Compound  Space group  Method  Cohesive energy [eV/atom]
PrPd2In  #225  ML-r²SCAN+rVV10  4.7
K2TiF6  #225  ML-r2SCAN  4.8
Sr3Zn3As  #12  ML-r2SCAN  2.3
Hf2Zr2TaMnRu12  #191  ML-r2SCAN  6.4
Ca2LaSbO6  #14  ML-r2SCAN  5.6
Ca6Ir2Ag  #71  ML-r2SCAN  3.6
MgTlSn2O4F3  R3m  ML-r2SCAN  4.5
Ir2PtS4F7  #156  ML-r²SCAN+rVV10  4.2